At the ML-r²SCAN+rVV10 level, I41/amd TiO2(112) on I-42m Zr3GeO8(001) (remark: this method failed a lab check) shows an interface separation energy of 2.34 J/m2.
According to ML-r²SCAN with HSE06 band edges, the 4H-SiC(0001)–Mg5Ga2 interface (remark: this method failed a lab check) has an electron injection barrier of 1.12 eV.